Compound  Method  Remark  Formation energy E_f [eV per atom]
glassy Si-H-O (16 at.% H and 8 at.% O, balance Si, 2.176 g/cm3)  ML-r2SCAN+rVV10  a learned potential made the glass  -0.12